Task: estimate the ML-r2SCAN+rVV10 result for Zn2Bi3 in Pbca.
Answer: vib. free energy (1000 K) -580 meV atom⁻¹

Q: What does ML-r2SCAN+rVV10 shifted to the HSE06 gap give for tetragonal NbFr2IBr5 in I4mm, No. 107?
A: The optical birefringence at 589 nm is 0.105.